These calculated values have been blurred a little, so none is exact

Crystal & Space group & System & Functional & Remark & Result \\
\hline
GaP (gallium(III) phosphide) & - & vanadium diffusing interstitially, charge state +2, unpaired electrons: 3 & approximate r2SCAN & - & E_mig for 3D diffusion 1.72 eV \\
wurtzite GaN & - & +3 state of P(i) & approximate r2SCAN & - & rate-limiting migration barrier (within the (0 0 1) plane) 1.22 eV \\
monoclinic HfO2 & - & nearest-neighbour configuration of the Ca-on-Hf substitution and Ca on the Hf sublattice & approximate HSE06 & the host may rearrange around Ca_Hf–Ca_Hf(-1); the host may rearrange around Ca_Hf–Ca_Hf(-2) & -1/-2 ionization level above the VBM 1.23 eV \\
4H-SiC & P63mc & B on Si's site next to a vacancy of Si & approximate HSE06 & B_Si–v_Si(+1) can rearrange into a lower defect; B_Si–v_Si(0) can rearrange into a lower defect; B_Si–v_Si can rearrange into a lower defect; at or just beyond a band edge in HSE06 & transition level for +1/0 relative to the VBM -0.03 eV \\
wurtzite AlN & - & B_Al-V_N pair & approximate HSE06 & B_Al–v_N can rearrange into a lower defect & binding energy (positive if they attract) (between neutral defects) 0.57 eV \\
cubic GaAs & - & Be on Ga's site next to a vacancy of Ga & approximate HSE06 & Be_Ga–v_Ga can rearrange into a lower defect; v_Ga can rearrange into a lower defect & reaction energy gain for Be_Ga(-1) + v_Ga(-1) → Be_Ga–v_Ga(-2) -0.45 eV \\
corundum (Al2O3) & - & C_Al-Ca_Al complex & approximate HSE06 & - & binding energy at E_F = the valence band's top 0.46 eV \\
HfZrO4 & Pc & Ga replacing a Hf atom paired with Ta on the Hf site, an ordered alloy & approximate HSE06 & the host may rearrange around Ga_Hf–Ta_Hf(+2) & ε(+2/+1) − E_V 0.63 eV \\